Output of a DFT surrogate for known or invented materials.

Compound; Method; Remark; Result
cubic Ca₃SnO(100) on t-HfO₂(101); ML-r2SCAN+rVV10 with HSE06 band edges; -; VBM of Ca₃SnO relative to HfO₂ 5.8 eV
P213 FeSi(110) on Fd-3m C(110); ML-r2SCAN+rVV10 with HSE06 band edges; -; VBM of FeSi relative to C 0.6 eV
hexagonal AlN(10-10) on tetragonal AlInP₂(100) [zincblende (110)]; ML-r2SCAN+rVV10 with HSE06 band edges; -; VBM of AlN relative to AlInP₂ -1.8 eV
Fm-3m PbTe(100) on P42/mmc PdSe(101); ML-r2SCAN+rVV10 with HSE06 band edges; -; VBM of PbTe relative to PdSe 0.4 eV
R-3m MgAl2Se4(0001) on Ima2 Ca2Al2O5(110); ML-r2SCAN+rVV10 with HSE06 band edges; -; VBM of MgAl₂Se₄ relative to Ca₂Al₂O₅ -0.3 eV
P63/mmc WSe2(0001) on P63/mmc GaS(0001); ML-r2SCAN+rVV10 with HSE06 band edges; -; VBM of WSe₂ relative to GaS 1.0 eV
tetragonal MnF₂(100) on pyrochlore-type La₂Zr₂O₇(110); ML-r2SCAN+rVV10 with HSE06 band edges; -; VBM of MnF₂ relative to La₂Zr₂O₇ 0.5 eV
zircon-type CaCrO₄(101) on trirutile MgSb₂O₆(001), fit 3; ML-r2SCAN+rVV10 with HSE06 band edges; -; VBM of CaCrO₄ relative to MgSb₂O₆ -1.1 eV
M-fergusonite PrNbO₄(110) on α-SrTa₂O₆(101); ML-r2SCAN+rVV10 with HSE06 band edges; 4f levels left out; VBM of PrNbO₄ relative to SrTa₂O₆ 0.1 eV
I41/amd ZrSiO4(110) on P-4m2 AlInP2(100) [zincblende (110)], fit 2; ML-r2SCAN+rVV10 with HSE06 band edges; -; VBM of ZrSiO₄ relative to AlInP₂ -3.8 eV
Pnma BaCu2S2(001) on Pn-3m Cu2O(110), fit 2; ML-r2SCAN+rVV10 with HSE06 band edges; -; VBM of BaCu₂S₂ relative to Cu₂O 0.3 eV
I-42d MgGeAs2(100) on P4/mmm K2PtCl4(201), fit 2; ML-r2SCAN+rVV10 with HSE06 band edges; -; VBM of MgGeAs₂ relative to K₂PtCl₄ 1.8 eV
C2/c MgGeO3(110) on Pnma GeSe(001); ML-r2SCAN+rVV10 with HSE06 band edges; -; VBM of MgGeO₃ relative to GeSe -3.2 eV
Ia-3d Gd3Ga5O12(110) on P42/nmc ZrO2(001); ML-r2SCAN+rVV10 with HSE06 band edges; 4f levels left out; VBM of Gd₃Ga₅O₁₂ relative to ZrO₂ 0.3 eV
P-3m1 BaMg2As2(0001) on P42/mnm TiO2(100); ML-r2SCAN+rVV10 with HSE06 band edges; -; VBM of BaMg₂As₂ relative to TiO₂ 2.9 eV
I-42d ZnGeP2(110) on F-43m InSb(110); ML-r2SCAN+rVV10 with HSE06 band edges; -; VBM of ZnGeP₂ relative to InSb -0.4 eV